Estimated by a model fitted to DFT

Formula & System & Theory & Binding energy (positive if they attract) (Al_Hf(0) + Lu_Hf(0) → Al_Hf–Lu_Hf(0)) [eV] \\
\hline
monoclinic HfO$_{2}$ & Lu$_\text{Hf}$-Al$_\text{Hf}$ & estimated DFT-HSE06 & 1.52 \\